La2RhGe (space group P2_1/m) | ML-DFT-r2SCAN | reflectance at a wavelength of 650 nm: 49.3 %
Ca2Ni3IrGe4 (space group P-4m2) | ML-DFT-r2SCAN | reflectance at a wavelength of 550 nm: 56.4 %
CsSmS2 (space group R-3m) | ML-r²SCAN+rVV10 | vibrational Helmholtz energy A_vib at 100 K: 21.1 meV atom⁻¹
In2AlP3 (space group I-4m2) | ML-r²SCAN+rVV10 | vibrational Helmholtz energy A_vib at 600 K: -112 meV atom⁻¹